formula & theory & valence offset (film less substrate) [eV] \\
\hline
P(010) [Cmce]/ZnS(0001)A [P63mc] [4H polytype] interface & ML-r2SCAN+rVV10 with HSE06 band edges & 2.4 \\